Surrogate-model predictions

estimated HSE06 predicts that substitutional Si on the O site immediately neighbouring substitutional N on the O site in monoclinic HfO2 has a binding energy (attraction positive) for N_O(+1) + Si_O(+6) → N_O–Si_O(+7) of 0.84 eV.